{"formula": "Sc5Ti3N8", "sg": "R-3m, rhombohedral", "xc": "ML-DFT-PBEsol", "resistivity at 300 K [μΩ cm]": 13.9}
{"formula": "BiIrSe", "sg": "P213, cubic", "case": "(110)-oriented surface, from the bulk band edges", "xc": "ML-DFT-r2SCAN", "ionization potential [eV]": 4.92}